Values estimated by a neural network for known or invented materials:

[ML-hybrid DFT (HSE06)] BiSSc (space group P213, no. 198), Zn_S (remark: further charges may be stable): transition level above valence band (+1/0) = 0.47 eV
[ML-DD-RSH-CAM] O7SeTe2 (space group Pmn21, no. 31), Sb_Te (remark: further charges may be stable): transition level above valence band (+1/0) = 1.98 eV
[ML-hybrid DFT (HSE06)] Ga2Te3Tl (space group C2/m, no. 12), V_Tl (remark: further charges may be stable): transition level above valence band (+1/0) = 0.03 eV
[ML-r2SCAN with HSE06 band edges] As2Hf2IrRh (space group Pm, no. 6), Se_As (remark: further charges may be stable): transition level above valence band (+1/0) = 0.53 eV
[ML-DD-RSH-CAM] Be5CaP4 (space group P21/c, no. 14), Al_Be (remark: further charges may be stable): transition level above valence band (+1/0) = 1.30 eV
[ML-hybrid DFT (HSE06)] O7Sr2V2 (space group C2/m, no. 12), Mo_V (remark: further charges may be stable): transition level above valence band (+1/0) = 3.81 eV
[ML-hybrid DFT (HSE06)] Cu2HfSeTe2 (space group C2/m, no. 12), P_Se (remark: further charges may be stable): transition level above valence band (+1/0) = 0.01 eV
[ML-DFT (r2SCAN)] AlN (space group P63mc, no. 186), N_i (remark: further charges may be stable): transition level above valence band (+1/0) = 2.22 eV
[ML-hybrid DFT (HSE06)] Ga4Sb3As (space group I-42m), Si on Ga's site (remark: further charges may be stable): transition level above valence band (+1/0) = 0.88 eV
[ML-r2SCAN with HSE06 band edges] IrPS (space group P213, no. 198), F_S (remark: further charges may be stable): transition level above valence band (+1/0) = 1.99 eV
[ML-r2SCAN+rVV10 with HSE06 band edges] BiGaS5Ti (space group Pnma, no. 62), S_i (remark: further charges may be stable): transition level above valence band (+1/0) = 0.63 eV
[ML-hybrid DFT (HSE06)] Cs2GeO3 (space group P21/c, no. 14), Si_Cs (remark: further charges may be stable): transition level above valence band (+1/0) = 3.76 eV
[ML-r2SCAN with HSE06 band edges] Au2BaO8Sr4 (space group I4/mmm, no. 139), La_Sr (remark: further charges may be stable): transition level above valence band (+1/0) = 2.36 eV
[ML-r2SCAN with HSE06 band edges] BiCuGeS (space group R3m, no. 160), Ge_Cu (remark: further charges may be stable): transition level above valence band (+1/0) = 0.47 eV
[ML-r2SCAN with HSE06 band edges] valentinite (O3Sb2), Te_Sb (remark: further charges may be stable): transition level above valence band (+1/0) = 2.40 eV
[ML-r2SCAN with HSE06 band edges] sphene (CaO5SiTi) (space group C2/c, no. 15), H_i (remark: further charges may be stable): transition level above valence band (+1/0) = 3.99 eV
[ML-hybrid DFT (HSE06)] BeO3Si (space group Cc, no. 9), Be_Si (remark: further charges may be stable): transition level above valence band (+1/0) = 0.91 eV
[ML-r2SCAN with HSE06 band edges] Nb2Ir2GaSb (space group I-42d), interstitial Cu (remark: further charges may be stable): transition level above valence band (+1/0) = 0.93 eV
[ML-r2SCAN with HSE06 band edges] Cs2UO2(P2O7) (space group Pmmn), Ba on Cs's site (remark: further charges may be stable): transition level above valence band (+1/0) = 3.13 eV
[ML-hybrid DFT (HSE06)] cubic TeZn, I_Te (remark: further charges may be stable): transition level above valence band (+1/0) = 2.31 eV
[ML-hybrid DFT (HSE06)] CdMgS2 (space group Pna21), interstitial S (remark: further charges may be stable): transition level above valence band (+1/0) = 0.68 eV
[ML-DD-RSH-CAM] MgAl2SnP4 (space group I-4), In on Sn's site (remark: further charges may be stable): transition level above valence band (+1/0) = 0.14 eV
[ML-r2SCAN+rVV10 with HSE06 band edges] AgCdInSe3 (space group Cm, no. 8), H_i (remark: further charges may be stable): transition level above valence band (+1/0) = 0.72 eV
[ML-r2SCAN+rVV10 with HSE06 band edges] GaP (space group P63mc, no. 186), Ga_P (remark: further charges may be stable): transition level above valence band (+1/0) = 0.34 eV
[ML-r2SCAN+rVV10 with HSE06 band edges] Hg3MgO4 (space group P-43m, no. 215), La_Hg (remark: further charges may be stable): transition level above valence band (+1/0) = 0.63 eV
[ML-DD-RSH-CAM] K2Zn(H2P2O7)2·2H2O (space group P-1, no. 2), Cu_Zn (remark: further charges may be stable): transition level above valence band (+1/0) = 2.84 eV
[ML-hybrid DFT (HSE06)] As2S3 (space group P-1, no. 2), Cl_S (remark: further charges may be stable): transition level above valence band (+1/0) = 1.15 eV
[ML-hybrid DFT (HSE06)] MgS4Y2 (space group Pnma, no. 62), S_Mg (remark: further charges may be stable): transition level above valence band (+1/0) = 1.01 eV
[ML-r2SCAN with HSE06 band edges] Hf3TiO8 (space group I-42m), Ni on Hf's site (remark: further charges may be stable): transition level above valence band (+1/0) = 1.08 eV
[ML-r2SCAN with HSE06 band edges] K2NaGaH6 (space group R-3m), interstitial Ga (remark: further charges may be stable): transition level above valence band (+1/0) = 2.81 eV
[ML-DD-RSH-CAM] Al3InSb4 (space group I-42m, no. 121), Si_Al (remark: further charges may be stable): transition level above valence band (+1/0) = 1.51 eV
[ML-PBE0] CaO (space group Fm-3m, no. 225), Si_Ca (remark: further charges may be stable): transition level above valence band (+1/0) = 4.39 eV